Machine-learning estimates, not calculations

We ran ML-r²SCAN+rVV10 on MgTiO3(01-12) with a BiGaO3(001) overlayer and found that its work of separation is 1.62 J/m². We ran ML-r²SCAN+rVV10 on Ba3MgNb2O9(0001) with a MoSe2(0001) overlayer and found that its work of separation is 0.45 J/m². We ran ML-r²SCAN+rVV10 on a CuAu(101)/B-ended Mo2B(001) stack (remark: this method has passed no lab check, and failed one on pairs that react) and found that its work of separation is 3.16 J/m². We ran ML-r²SCAN+rVV10 on ZrRu(100) with a CuAu(110) overlayer and found that its work of separation is 3.64 J/m². We ran ML-r²SCAN+rVV10 on Li3As(10-10) with a Rh(110) overlayer (remark: this method failed a lab check: work of separation) and found that its work of separation is 2.16 J/m². We ran ML-r²SCAN+rVV10 on Ti3InN(110) with a Ti3Se4(10-10) overlayer and found that its work of separation is 2.63 J/m². We ran ML-r²SCAN+rVV10 on ThSe(100) with a Sn(101) overlayer and found that its work of separation is 1.47 J/m². We ran ML-r²SCAN+rVV10 on P63/mmc Er(0001) on P6/mmm CoSn(10-10) and found that its work of separation is 3.32 J/m².